Estimated by a model fitted to DFT

Compound, Symmetry, Case, Theory, Result
4H-SiC, -, P on Si's site next to a vacancy of C, ML-estimated HSE06, binding energy for all-neutral constituents 2.41 eV
Si, -, In at a substitutional site adjacent to a vanadium interstitial, surrogate HSE06, "binding energy (neutral defects, isolated defects minus complex) 1.54 eV"
w-AlN, -, niobium on the aluminum site paired with an iron atom at an interstitial site, estimated HSE06, binding energy of the pair in charge state -1 1.14 eV
monoclinic HfO2, P21/c, Ba_Hf-K_Hf pair, ML-predicted HSE06, complex binding energy for total charge -3 1.1 eV
α-Al2O3, -, Br_O-Se_O complex, ML-estimated HSE06, binding energy (positive if they attract) (between neutral defects) 0.59 eV
wurtzite GaN, -, As on the N sublattice immediately neighbouring the Hf_Ga substitutional defect, ML-predicted HSE06, binding energy for As_N(0) + Hf_Ga(+1) → As_N–Hf_Ga(+1) -0.17 eV
"Hf0.5Zr0.5O2 in hafnia's polar orthorhombic form, with Hf and Zr in alternate (001) planes", -, nearest-neighbor pair of substitutional Ca on the Zr sublattice and Be at a Hf site, ML-HSE06, charge-neutral pair binding energy 1.78 eV
α-quartz SiO2, -, B_Si substitution next to a C_i interstitial, ML-HSE06, charge-conserving binding energy for B_Si(-1) + C_i(+1) → B_Si–C_i(0) 2.82 eV
monoclinic ZrO2, P21/c, Ba_Zr-W_Zr pair, estimated HSE06, complex binding energy for total charge -1 0.7 eV